Within ML-PBEsol, tetragonal Cu10Sb2Ru3O25 (P4/mmm, #123) is found to have a shear modulus G of 70 GPa. monoclinic PAuSe4 (Cm, #8) was studied in ML-r2SCAN+rVV10, where its shear modulus G equals 8.7 GPa.